Crystal	Theory	Remark	Energy of formation [eV per atom]
amorphous Si48B40P12 oxide	ML-r2SCAN+rVV10	a learned potential made the glass	-2.7
melt-quenched amorphous P0.14Te0.38Se0.48	ML-r2SCAN+rVV10	a learned potential made the glass	0.1
melt-quenched amorphous Hf0.37Al0.35Si0.23Sr0.05O1.775	ML-r2SCAN+rVV10	a learned potential made the glass	-3.4
melt-quenched amorphous C0.32Te0.68	ML-r2SCAN+rVV10	a learned potential made the glass	0.1
amorphous W57Zn43 oxide	ML-r2SCAN+rVV10	a learned potential made the glass	-2.1
a-Ta0.79Ni0.13P0.08	ML-r2SCAN	a learned potential made the glass	-0.1
melt-quenched amorphous P0.66Al0.34O2.16	ML-r2SCAN+rVV10	a learned potential made the glass	-2.6
melt-quenched amorphous Hf0.7Ti0.23Al0.07O1.965	ML-r2SCAN+rVV10	a learned potential made the glass	-3.6
amorphous Si66Y34 oxynitride with 15% N	ML-r2SCAN+rVV10	a learned potential made the glass	-3.0
a-Fe0.63Ta0.09Si0.2B0.08	ML-r2SCAN	a learned potential made the glass	-0.1
melt-quenched amorphous Nb0.86Ba0.14O2.29	ML-r2SCAN+rVV10	a learned potential made the glass	-2.9
a-Zn0.6Ta0.24Ni0.16	ML-r2SCAN	a learned potential made the glass	0.0
amorphous Ba55Mg45 oxide	ML-r2SCAN+rVV10	a learned potential made the glass	-2.8
melt-quenched amorphous Ag0.22Ge0.54Se0.07S0.17	ML-r2SCAN+rVV10	a learned potential made the glass	0.0
amorphous Zn28Se72	ML-r2SCAN+rVV10	a learned potential made the glass	-0.3
amorphous Ga6S67Ge27	ML-r2SCAN+rVV10	a learned potential made the glass	-0.3